The numbers that follow are not calculations or measurements: all are machine-learned estimates of what the specified method would give. Some random noise has been added.

As for Mo2C(111) (ζ-Fe2N type) covered first with a sheet density of 5.4e14 C atoms per cm² and then with Bi(0001) (remark: this method has passed no lab check, and failed one on pairs that react), the relaxed work of separation with ML-r2SCAN+rVV10 comes out at 1.2 J/m².
Note on Pd(001) in contact with In2O3(110) (bixbyite structure) across an interface containing C impurities at 5.5e14 cm⁻² (remark: not checked against measurements): separation energy per unit area (after relaxation, impurity kept on the side that minimizes the energy) with ML-DFT-r2SCAN is about 1.01 J/m².
Density functional theory with ML-DFT-r2SCAN puts the relaxed work of adhesion for the Au(001)/HfO2(-111) (baddeleyite structure) boundary decorated with Cl at a dose of 4.6e14 cm^-2 (remark: not checked against measurements) at 0.2 J/m².
For the Ta(110)/TiAl-terminated Ti3AlN(001) (antiperovskite type) interface with 3.0e14 atoms/cm² of Si (remark: this method has passed no lab check, and failed one on pairs that react), we find the ML-r2SCAN+rVV10 work of adhesion (energy per area to part the interface into relaxed surfaces, leaving the impurity where the energy is lower) to be about 3.59 J/m².
With exchange and correlation described by ML-r2SCAN+rVV10, the relaxed separation work for a layer of CoAl(110) on a substrate of TaN(10-10) (tungsten carbide structure) with H at an areal density of 7.9 nm^-2 sandwiched between them (remark: this method has passed no lab check, and failed one on pairs that react) is 0.8 J/m².
[ML-r2SCAN+rVV10] The separation energy per unit area (after relaxation, impurity kept on the side that minimizes the energy) for a layer of CuAu(101) on a substrate of HfO2(101) (tetragonal zirconia structure) with 0.14 ML of N sandwiched between them (remark: this method failed a lab check: a work of adhesion's change between two substrates) is 0.97 J/m².
Going by ML-DFT-r2SCAN, the relaxed interfacial work of separation for Pt(111) on Ga-terminated Ti2GaC(0001) (211 MAX type) with an amount of P equivalent to 0.89 ML where the two meet (remark: not checked against measurements) should be 0.7 J/m².
The work of separation (relaxed, with the impurity staying on whichever surface gives the lower energy) obtained with ML-DFT-r2SCAN for Pb(111) on La2SiO5(100) (X1 oxyorthosilicate type) with O at 0.60 monolayer coverage where the two meet (remark: not checked against measurements) is 0.77 J/m².
System: the W(110)/HfO2(001) (baddeleyite structure) boundary decorated with Al at a dose of 6.3e14 cm^-2 (remark: this method failed a lab check: a work of adhesion's change between two substrates); functional: ML-r2SCAN+rVV10; work of separation (relaxed separated slabs minus the joined interface, per unit area, with the impurity on its preferred side): 1.9 J/m².
With the ML-r2SCAN+rVV10 functional, the relaxed interfacial work of separation for Cu(001) deposited over 4.5 atoms/nm² of S on V2C(111) (ζ-Fe2N type) (remark: this method has passed no lab check, and failed one on pairs that react) works out to 1.5 J/m².
ML-r2SCAN+rVV10 predicts the interfacial work of separation (both surfaces relaxed, impurity retained by the one that binds it more strongly) for RuAl(110) on LaScO3(001) (orthorhombic perovskite type) with 0.31 ML of H between them (remark: this method failed a lab check: a work of adhesion's change between two substrates) to be about 1.33 J/m².
